A fitted model's guesses (not simulated directly)

crystal	theory	electron Schottky barrier [eV]
Mo(110) on MgCO3(10−14) (calcite structure)	ML-r2SCAN+rVV10 with HSE06 band edges	2.32
Ir(001) on a Li2SiO3(100) (lithium metasilicate structure) substrate	ML-r2SCAN+rVV10 with HSE06 band edges	3.63
TiAl(101) on a BaWO4(001) (scheelite structure) substrate	ML-r2SCAN+rVV10 with HSE06 band edges	1.36
CuPd(110) on a CaWO4(112) (scheelite structure) substrate	ML-r2SCAN+rVV10 with HSE06 band edges	1.68
Fe(110) on an YOF(0001) (rhombohedral oxyfluoride structure) substrate	ML-r2SCAN+rVV10 with HSE06 band edges	2.73
Rh(111) on a MgTiO3(0001) (ilmenite structure) substrate	ML-r2SCAN+rVV10 with HSE06 band edges	2.28
Re(0001) on a LiYF4(101) (scheelite structure) substrate	ML-r2SCAN+rVV10 with HSE06 band edges	4.19
Sr(111) on a CeO2(110) (fluorite structure) substrate	ML-r2SCAN+rVV10 with HSE06 band edges	0.66
CuAu(101) on a Sr-terminated SrHfO3(010) (orthorhombic perovskite structure) substrate	ML-r2SCAN+rVV10 with HSE06 band edges	3.04
Co(0001) on a Sr-terminated SrHfO3(010) (orthorhombic perovskite structure) substrate	ML-r2SCAN+rVV10 with HSE06 band edges	2.30
Al(111) on a ZrO2(111) (baddeleyite structure) substrate	ML-r2SCAN+rVV10 with HSE06 band edges	0.95
Cr(110) on a LaScO3(100) (orthorhombic perovskite structure) substrate	ML-r2SCAN+rVV10 with HSE06 band edges	1.45